IrTi on amorphous SiO2 | ML-DFT (r2SCAN) (remark: a learned potential made the glass) | ideal work of separation with unrelaxed surfaces: 2.03 J/m^2